Learned estimates of DFT results for possibly hypothetical materials.

With ML-PBEsol + spin-orbit coupling, we obtain for Al2LaSn2 [I4/mmm, no. 139] a bulk resistivity at room temperature of 27.0 μΩ·cm.